{"compound": "YMoS3", "space_group": "Ama2", "method": "ML-r2SCAN", "vib. free energy (1000 K) [meV/atom]": -322}